Surrogate-model predictions

We ran ML-estimated r2SCAN on the P_Ta-V_Ta pair in rock-salt TaC and found that its diffusion barrier is 4.62 eV.
We ran ML-estimated HSE06 on Ga in place of one Zr atom next to a V_Zr vacancy in baddeleyite (ZrO2) and found that its binding energy (positive if they attract) (Ga_Zr(-1) + v_Zr(-2) → Ga_Zr–v_Zr(-3)) is 0.52 eV.
We ran surrogate HSE06 on one Fe atom in an interstitial position with the La monovacancy as its nearest neighbour in rhombohedral LaAlO3 and found that its reaction energy gain for v_La(-2) + Fe_i(+3) → v_La–Fe_i(+1) is 3.94 eV.
When the first-neighbour pair formed by one Cu atom in an interstitial position and the Sb-on-Hf substitution in HfSiO4 (I41/amd) is calculated with ML-predicted HSE06 (remark: shallow levels aren't counted), the thermodynamic -2/-3 level above the valence band is 6.94 eV.
We ran surrogate HSE06 on Lu on Hf's site next to Ni on Hf's site in monoclinic HfO2 (P21/c) (remark: shallow levels aren't counted) and found that its E(-1/-2) − E_VBM is 1.83 eV.
We ran ML-estimated r2SCAN on Sb_i, q = +3 in Al2O3 (C2/m) (θ-phase) and found that its migration barrier is 1.42 eV.
When Ga on Se's site next to Zn on W's site in 2H-WSe2 (P63/mmc) is calculated with ML-predicted HSE06 (remark: shallow levels aren't counted), the ε(0/-1) − E_V is 0.57 eV.
When a vacancy on the aluminum site beside iron on the aluminum site in wurtzite AlN is calculated with ML-HSE06, the binding energy (positive if they attract) (Fe_Al(0) + v_Al(-3) → Fe_Al–v_Al(-3)) is 0.36 eV.
We ran ML-predicted HSE06 on substitutional W on the Ga site and the Li interstitial side by side in beta-Ga2O3 (remark: shallow levels aren't counted) and found that its +4/+3 thermodynamic level below the CBM is 2.7 eV.
When Nb at a Ti site paired with a Te atom occupying an O site in anatase TiO2 (I41/amd) is calculated with ML-predicted HSE06, the binding energy (positive if they attract) (Nb_Ti(+1) + Te_O(+4) → Nb_Ti–Te_O(+5)) is -0.32 eV.
When S on the N site beside Lu replacing a B atom in BN (F-43m) is calculated with ML-estimated HSE06 (remark: shallow levels aren't counted), the +1/0 ionization level above the VBM is 5.51 eV.
When Fe on Ti's site next to a vacancy of Ti in tetragonal SrTiO3 (I4/mcm) is calculated with ML-estimated HSE06 (remark: shallow levels aren't counted), the transition level above valence band (-5/-6) is 3.3 eV.